Rough figures, taken from calculations and perturbed at random.

Q: What is the approximate PBE0 acceptor ionization energy (0/-1) for a nearest-neighbor F_O–Hᵢ pair in cubic yttrium oxide? A: about 5.71 eV.
The value we adopt for the approximate hybrid DFT (HSE06) transition level ε(+1/0) measured from the VBM of a nearest-neighbor Ag_Zn–F_O pair in B4 zinc oxide is 0.9 eV.
Our approximate hybrid DFT (HSE06) estimate of the transition level ε(+1/0) measured from the VBM for a nearest-neighbor Ge_Si–N_O pair in α-quartz silica is 1.42 eV.
For the transition level ε(+1/-1) measured from the VBM of a nearest-neighbor Zr_La–Oᵢ pair in A-type lanthanum oxide, approximate DFT (r2SCAN) yields about 1.6 eV.
Result for a nearest-neighbor O_N–Si_B pair in hexagonal boron nitride (remark: O_N–Si_B(-2) may not be converged), approximate PBE0 level, transition level ε(0/-2) measured from the VBM: 5.7 eV.
Next is a nearest-neighbor Be_Al–V_Al pair in w-aluminum nitride (remark: Be_Al–v_Al(-4) may not be converged; Be_Al–v_Al can rearrange into a lower defect), where approximate hybrid DFT (HSE06) puts the transition level ε(-3/-4) measured from the VBM at about 4.1 eV.
If approximate DFT (r2SCAN) is used for a nearest-neighbor Hᵢ–Oᵢ pair in polar orthorhombic hafnium oxide (Pca2₁), the resulting transition level ε(-1/-3) measured from the VBM is about 3.2 eV.
